# Approximate values from a learned model for known or invented materials (not calculations)

ML-r2SCAN run on Nb₃Ti₂Si₃ (R3m, rhombohedral) finished: plasma energy = 2.47 eV
ML-r2SCAN run on AuAg₈CuGa₄La₂ (I4/mmm, tetragonal) finished: plasma energy = 4.54 eV
ML-r2SCAN run on Hg₇FeS₇O (I4/mmm, tetragonal) finished: plasma energy = 1.28 eV
ML-r2SCAN run on La₁₄MgZn₂₃GePt₁₁ (P31m, trigonal) finished: plasma energy = 2.34 eV
ML-r2SCAN run on Pd₆AgZn₁₄Al₂ (I-4, tetragonal) finished: plasma energy = 4.72 eV
ML-r2SCAN, from the Fermi surface run on Sc2Rh3Bi2 (C2/c) finished: ⟨ħω_p⟩ = 2.61 eV
ML-r2SCAN run on AlCrZr₂ (Fm-3m, cubic) finished: plasma energy = 3.28 eV
ML-r2SCAN+U run on Ac3NiGa2O9 (Pmmm) finished: plasma energy = 1.33 eV
ML-r2SCAN run on Na2Tb3In3Ga14Pt4Au3 (P3) finished: plasma energy = 3.70 eV
ML-r2SCAN run on Rh₂Pd₄AlMgBa₁₆ (P2/m, monoclinic) finished: plasma energy = 1.51 eV
ML-r2SCAN run on Sc5Bi4Te (I4/m) finished: plasma energy = 3.05 eV
ML-r2SCAN run on ZnZr₄Hf (P4/mmm, tetragonal) finished: plasma energy = 4.01 eV
ML-r2SCAN run on Al₂Ir₉Tc (P4/mmm, tetragonal) finished: plasma energy = 4.43 eV
ML-r2SCAN run on Ba₆Ti₂Si₃Au₆ (P4/mmm, tetragonal) finished: plasma energy = 2.02 eV
ML-r2SCAN run on Al₅PdCo₄ (P4/mmm, tetragonal) finished: plasma energy = 4.04 eV
ML-r2SCAN run on Ir₅Nb₃ (Amm2, orthorhombic) finished: plasma energy = 3.76 eV
ML-r2SCAN run on Zr₂₁Mg₆C₂₆ (Fm-3m, cubic) finished: plasma energy = 2.66 eV
ML-r2SCAN run on Ga₂ZnRu₄Fe (P4/mmm, tetragonal) finished: plasma energy = 4.12 eV
ML-r2SCAN run on La5InAl5 (Pccm) finished: plasma energy = 1.83 eV
ML-r2SCAN run on Rh₁₀Zn₃Sc₆Mg₂Hf₃ (P-3m1, trigonal) finished: plasma energy = 3.47 eV
ML-r2SCAN run on InAgZr₃ (C2/m, monoclinic) finished: plasma energy = 2.61 eV
ML-r2SCAN run on ZnAg₃Hf₄ (Pmm2, orthorhombic) finished: plasma energy = 3.43 eV
ML-r2SCAN run on Ga₂WSr (I4/mmm, tetragonal) finished: plasma energy = 3.79 eV
ML-r2SCAN run on YPt2PdMn (P4/mmm) finished: plasma energy = 3.75 eV
ML-r2SCAN run on Sc5VN6 (C2/m) finished: plasma energy = 1.92 eV
ML-r2SCAN run on MgRh₅ (C2/m, monoclinic) finished: plasma energy = 5.07 eV
ML-r2SCAN run on Au₂LiSi (Pnma, orthorhombic) finished: plasma energy = 4.01 eV
ML-r2SCAN run on GaPd₃Sc₃Ge₂ (P-62m, hexagonal) finished: plasma energy = 3.64 eV
ML-r2SCAN run on Ba2Ni15Pd5N2 (C2/m) finished: plasma energy = 2.31 eV
ML-r2SCAN run on ZnAg₅Si (P4/mmm, tetragonal) finished: plasma energy = 7.21 eV
ML-r2SCAN run on IrBaGe₂ (Cmcm, orthorhombic) finished: plasma energy = 3.98 eV
ML-r2SCAN run on Al₃Pd₂V (P4/mmm, tetragonal) finished: plasma energy = 3.80 eV